Estimated by a model fitted to DFT

formula & functional & work of separation (WoS) [J m-2] \\
\hline
I41/a BaWO4(001) on P63/mmc MoSe2(0001) & surrogate r2SCAN+rVV10 & 0.34 \\
NiSb2(010)/Cu3Al(001) & surrogate r2SCAN+rVV10 & 1.63 \\